Values estimated by a neural network for known or invented materials (not first-principles results):

Calculations on Fm-3m Ag(110) on I4/mmm CaO2(001) with ML-r2SCAN+rVV10 with HSE06 band edges (remark: this method failed a lab check) yield an electron barrier height of 3.08 eV.
With ML-r2SCAN meta-GGA, we obtain for Sm₂MgSe₄ [Fd3̄m] (remark: 4f levels left out) a predicted energy band gap of 1.58 eV.
Calculations on a missing fluorine atom in PbZr₂F₁₀ [C2/c] with ML-HSE06 hybrid DFT (remark: further charges may be stable) yield a (+1/0) charge transition level above the VBM of 5.94 eV.
With ML-r2SCAN meta-GGA, we obtain for a-ZrO₂ with a W₃Cr overlayer, interfacial oxygen 4.5 nm⁻² (remark: a learned potential made the glass) an unrelaxed Wad of 3.26 J/m².
With ML-r2SCAN+rVV10, we obtain for RuSnTe [P1̄] a bulk modulus B of 106 GPa.
Calculations on CuCaW2O8 [P-1] with ML-r2SCAN+U yield a modulus of rigidity of 45.5 GPa.
Calculations on BiSbSe₃ in bilayer form with ML-r2SCAN+rVV10 (remark: this method failed a lab check) yield a separation energy per unit area of 0.290 J/m².
Calculations on the (1-11) surface of Mg35Sc6Zn24Fe2 [P1] with ML-r2SCAN meta-GGA yield a WF of 3.73 eV.
Calculations on the (021) surface of Zr3HgO [Cmcm] with ML-r2SCAN meta-GGA yield a γ_surf of 1.65 J/m².
With ML-r2SCAN with hybrid band edges, we obtain for the a-Ta₀.₉Ho₀.₁O₂.₄/SiGe heterojunction (remark: a learned potential made the glass; this method failed a lab check; 4f levels left out) a conduction-band offset ΔEc (insulator relative to the semiconductor) of 1.05 eV.
Calculations on the TiW(111) [bcc (111)]/Ca₃SiO(001) interface with ML-r2SCAN+rVV10 with HSE06 band edges (remark: this method failed a lab check) yield an electron barrier height of 0.62 eV.
Calculations on Sr₃Gd₃FeO₁₂ [P1] with ML-HSE06, on the structure from r2SCAN yield a clamped-ion dielectric permittivity ε(∞) of 4.43.
Calculations on K₃TlGe₂Te₅ [C2] with ML-r2SCAN+rVV10 yield a predicted energy band gap of 1.24 eV.
With ML-r2SCAN+rVV10, we obtain for amorphous Ir66Ti20Ta14 oxide (remark: a learned potential made the glass) a formation energy E_f of -2.03 eV per atom.
Calculations on Cs₂BeTe₂Se [P2/m] with ML-r2SCAN meta-GGA yield a formation energy from the elements of -0.97 eV per atom.
Calculations on a ScNi contact on Si(100) with ML-r2SCAN meta-GGA yield an areal energy density of the interface of -0.58 J/m².